AcO6SrYZr (P1) was studied in ML-r²SCAN, where its modulus of rigidity equals 74 GPa. Al32Au16Ca7Ga (P-4m2) was studied in ML-r²SCAN, where its unscreened plasma frequency equals 4.4 eV. Within ML-r²SCAN, a dilute Sn solute in Zr (Fd-3m) is found to have an enthalpy of dissolution of the solute from its elemental form of -1.4 eV. P-6m2 WN (10-10) on top of P-6m2 MoP (10-11), lattice match 3 was studied in ML-r²SCAN+rVV10 (remark: this method failed a lab check), where its ideal work of separation equals 2.5 J m-2.